| Compound | Symmetry | Case | Functional | Remark | Result |
|---|---|---|---|---|---|
| Sb6NbO12 | R-3 | - | ML-r2SCAN | - | product of resistivity and electron mean free path along the most favourable axis 68.2 ×10⁻¹⁶ Ω m² |
| monoclinic La$_{3}$V$_{4}$Te$_{6}$Pb$_{6}$S$_{9}$ | P2/m, No. 10 | - | ML-r²SCAN+rVV10 | probably metallic, and in good metals electrons carry most of the heat | amorphous limit of the lattice thermal conductivity 0.456 W m-1 K-1 |
| cubic PdSi$_{2}$ | Fm$\bar{3}$m, No. 225 | neutral V$_{\mathrm{Si}}$, Si-rich | ML-r2SCAN | - | change in total magnetization -0.01 Bohr magnetons |
| Sc3SmPb2Sr2O8 | #123 | - | ML-r2SCAN | 4f levels left out | hydrostatic pressure coefficient of the energy gap -10 meV/GPa |
| trigonal SnIn$_{4}$ScSe$_{9}$ | P$\bar{3}$1m, No. 162 | (0001) surface plane | ML-r²SCAN+rVV10 | - | scalar surface stress ½ Tr f (positive if tensile) 0.17 N/m |
| triclinic C$_{26}$H$_{36}$GaN$_{2}$O$_{14}$ | P$\bar{1}$, No. 2 | - | ML-r²SCAN+rVV10 | - | crystallographic density D$_{x}$ 1.59 g/cm^3 |
| monoclinic Zn$_{2}$Ni$_{4}$SrBa$_{2}$ | C2/m, No. 12 | - | ML-r2SCAN | - | E$_{coh}$ per atom 3.14 eV/atom |
| Pm-3m HoHg(110) on Pbcm CaNb2O4(010) | - | - | ML-r²SCAN+rVV10 | - | interface dipole barrier 1.46 eV |
| monoclinic Al$_{3}$Sc$_{5}$Y | C2/c, No. 15 | - | ML-r2SCAN | - | g(E$_{F}$) 0.85 per eV per atom |
| monoclinic Lu$_{4}$Tl$_{2}$Si$_{9}$ON$_{16}$ | Cm, No. 8 | - | ML-DD-r²SCANH with spin-orbit coupling | - | offset of the lowest direct gap above the band gap computed with DD-r²SCANH 0.217 eV |
| orthorhombic Bi$_{2}$ZnMg$_{2}$ | Ibam, No. 72 | - | ML-r²SCAN+rVV10 | - | vibrational Helmholtz energy A$_{vib}$ at 600 K -223 meV atom⁻¹ |
| Hf2NiPt | Amm2 | - | ML-r2SCAN | - | ε″ (interband, 2 eV) 19.4 |
| tetragonal MgGaRh$_{2}$La | P4/nmm, No. 129 | - | ML-r2SCAN | - | Debye characteristic temperature 241 K |
| trigonal PuMnCsCl$_{6}$ | P312, No. 149 | - | ML-r²SCAN+U+rVV10 shifted to the HSE06 gap | - | RI (long-wavelength limit) 1.62 |
| YZnIn2 | Cmcm | - | ML-r2SCAN | - | maximum plasma energy ħω_p 4.48 eV |
| Al$_{x}$Ga$_{1-x}$Sb (x = 0.3125)/GaSb heterojunction (substrate: GaAs(001)) | - | - | ML-HSE06 + SOC | - | predicted band gap of the second layer 0.529 eV |
| Nb3C | Immm | - | ML-r2SCAN | - | unscreened Drude plasma energy 4.70 eV |
| rhombohedral HgMgCl$_{2}$ | R$\bar{3}$m, No. 166 | - | ML-r²SCAN shifted to the HSE06 gap + SOC | - | zero-frequency electronic birefringence Δn(0) 0.27 |
| cubic InPdMgBa | F$\bar{4}$3m, No. 216 | - | ML-r2SCAN | - | solar energy absorption of an opaque layer 38.7 % |
| rhombohedral V$_{2}$NaTlO$_{6}$ | R$\bar{3}$, No. 148 | - | ML-r2SCAN | - | average longitudinal optical (LO) phonon energy 37.0 meV |
| Ta3Nb2C10 | Fmmm | - | ML-r2SCAN | - | crystallographic density D$_{x}$ 9.3 g/cm^3 |
| Sr3Te4 | Fdd2 | - | ML-r²SCAN+rVV10 and r²SCAN | - | thin-film piezo coefficient e31f (max.) 0.182 C/m2 |
| orthorhombic MgInO$_{3}$ | Pnma, No. 62 | at 300 K | ML-r²SCAN+U | - | anharmonic linewidth/frequency (heat-capacity-weighted, %) 3.14 |
| trigonal V$_{2}$CoCdNa$_{2}$O$_{8}$ | P$\bar{3}$, No. 147 | - | ML-r²SCAN+U and HSE06 | - | real part of the refractive index 1.89 |
| monoclinic PtEr$_{6}$Te$_{3}$Se$_{2}$ | C2/m, No. 12 | - | ML-r²SCAN+rVV10 | - | Poisson coefficient 0.266 |
| N8H4O6U | Pmm2 | - | ML-r²SCAN+rVV10 | - | elastic tensor component C$_{66}$ 13.2 GPa |
| CuAlSbS4 | Imma | - | ML-r2SCAN | - | bulk modulus 82 GPa |
| U4I3Te | Cmmm | - | ML-r²SCAN+rVV10 | - | ε″ (interband, 5 eV) 5.58 |
| triclinic WNb$_{2}$TiSr$_{2}$O$_{12}$ | P1, No. 1 | - | ML-r²SCAN+rVV10 | - | E$_{coh}$ per atom 6.72 eV/atom |
| hexagonal Sn$_{2}$Pt$_{4}$LaCa | P$\bar{6}$m2, No. 187 | - | ML-r2SCAN | - | solar energy absorption of an opaque layer 39.9 % |
| tetragonal CuMg$_{4}$La$_{4}$Ge$_{6}$ | P4/mmm, No. 123 | - | ML-r2SCAN | - | Poisson coefficient 0.217 |
| tetragonal Sn$_{4}$InNi$_{3}$La$_{2}$ | P$\bar{4}$m2, No. 115 | - | ML-r2SCAN | - | g(E$_{F}$) 0.410 per eV per atom |